## Hg2ZnS3(010) [Imm2]
ML-r2SCAN results
γ_surf: 0.3 J/m2

## CeHfP2N6(211) [Pmc2_1]
ML-r2SCAN results
γ_surf: 1.5 J/m2